Machine-learning estimates, not calculations

At the surrogate r2SCAN+rVV10 level, ScAl3(111) covered by YPt3(111) shows a work of separation W_sep of 3.92 J m⁻².
At the surrogate r2SCAN+rVV10 level, YCrO3(001) covered by cubic LaAlO3(110) shows a work of separation W_sep of 3.65 J m⁻².
At the surrogate r2SCAN+rVV10 level, SrHBr(001) covered by Ba2Nb5O9(001) (remark: this method failed a lab check: work of separation) shows a work of separation W_sep of 0.59 J m⁻².
At the surrogate r2SCAN+rVV10 level, YVO4(100) covered by Pt2Ge3(100) (remark: this method failed a lab check: work of separation) shows a work of separation W_sep of 0.89 J m⁻².
At the surrogate r2SCAN+rVV10 level, K(110) on a TaB(101) substrate (remark: this method has passed no lab check, and failed one on pairs that react) shows a work of separation W_sep of 1.04 J m⁻².
According to surrogate r2SCAN+rVV10, ZrSe3(001) covered by AlSb(110) has a work of separation W_sep of 0.29 J m⁻².
At the surrogate r2SCAN+rVV10 level, SrSn(111) covered by V3B4(110) shows a work of separation W_sep of 1.99 J m⁻².
According to surrogate r2SCAN+rVV10, Mo(110) on a Sr-terminated SrMoO3(001) substrate (remark: this method has passed no lab check, and failed one on pairs that react) has a work of separation W_sep of 1.29 J m⁻².
According to surrogate r2SCAN+rVV10, ZrTe2(0001) covered by Cu3Au(111) has a work of separation W_sep of 0.96 J m⁻².
According to surrogate r2SCAN+rVV10, TaB2(10-12) covered by V3B4(110) has a work of separation W_sep of 4.1 J m⁻².
At the surrogate r2SCAN+rVV10 level, P6/mmm TaB2(0001) on Pm-3m VIr3(110) shows a work of separation W_sep of 6.49 J m⁻².
At the surrogate r2SCAN+rVV10 level, P63/mmc Co(0001) on R-3m NaRhO2(10-14) (remark: this method failed a lab check: work of separation) shows a work of separation W_sep of 1.9 J m⁻².